Neither calculated nor measured, every value below is a machine-learned model's estimate of what the named method would find. Some random noise has been added.

For As at a site normally held by Si where Ni2Si meets SiGe(001) (remark: an idealized interface), the surrogate r2SCAN segregation energy (energy change on moving the dopant from inside the semiconductor to its most stable interface site) is -1.02 eV.
Applied to Pd(111) on ZrO2(110) (polar orthorhombic hafnia structure) with 1.3e15 atoms/cm² of H trapped beneath the film (remark: not checked against measurements), surrogate r2SCAN gives the work of adhesion (energy per area to part the interface into relaxed surfaces, leaving the impurity where the energy is lower) as 0.9 J/m².
Surrogate HSE06 predicts the pairwise binding energy for the Li-on-Ge substitution and H substituting for Ge on neighbouring sites in SiGe, ordered as zinc blende (the real alloy is random) (remark: all defects neutral) to be 1.9 eV.
Surrogate r2SCAN predicts the work of adhesion (energy per area to part the interface into relaxed surfaces, leaving the impurity where the energy is lower) for Ni(001)/N-ended TaN(11-21) (ε-TaN structure) with 2.9 atoms/nm² of O between film and substrate (remark: not checked against measurements) to be 2.24 J/m2.
Going by surrogate r2SCAN, the work of separation for the interface between Sn(100) and W-ended W2B(001) (CuAl2 structure) containing a sheet density of 1.4e15 B atoms per cm² (remark: not checked against measurements) should be 0.8 J/m².
At the surrogate HSE06 level, the neutral-state binding energy for SiGe, ordered as zinc blende (the real alloy is random) containing the Hf-on-Ge substitution and the Au_Ge substitutional defect as nearest neighbours is 0.5 eV.
